Estimates for ideal, clean interfaces

P63/mmc PdTe(0001) on P63/mcm Ti5Si3(10-10) by ML-predicted r2SCAN+rVV10 -> work of separation 3.93 J/m²
orthorhombic TiSi(001)/trigonal Sb2Te(0001) junction by ML-predicted r2SCAN+rVV10 -> work of separation 1.01 J/m²
P6/mmm ScB2(11-20) on P6/mmm NbB2(11-20) by ML-predicted r2SCAN+rVV10 -> work of separation 3.49 J/m²
cubic LaMg(100)/cubic VRh3(100) junction by ML-predicted r2SCAN+rVV10 -> work of separation 3.74 J/m²
F-43m Li2AgSb(100) on Fm-3m SrTe(100) by ML-predicted r2SCAN+rVV10 -> work of separation 0.88 J/m²
tetragonal In(101)/rhombohedral RbHoS2(10-14) junction by ML-predicted r2SCAN+rVV10 (remark: this method failed a lab check: work of separation) -> work of separation 0.58 J/m²
cubic CaS(100)/hexagonal CdS(10-10) junction by ML-predicted r2SCAN+rVV10 -> work of separation 0.55 J/m²
I41md NbAs(103) on Pm-3n Nb3Sn(110) by ML-predicted r2SCAN+rVV10 -> work of separation 3.61 J/m²
cubic LaCd(100)/monoclinic Nb2Se3(10-1) junction by ML-predicted r2SCAN+rVV10 -> work of separation 1.88 J/m²
Fm-3m Ir2P(110) on Pnma ZrGe(001) by ML-predicted r2SCAN+rVV10 -> work of separation 3.18 J/m²
hexagonal Ru(0001)/rhombohedral KErS2(10-11) junction by ML-predicted r2SCAN+rVV10 (remark: this method failed a lab check: work of separation) -> work of separation 1.34 J/m²
hexagonal Os(0001)/rhombohedral PdCoO2(01-12) junction by ML-predicted r2SCAN+rVV10 -> work of separation 3.07 J/m²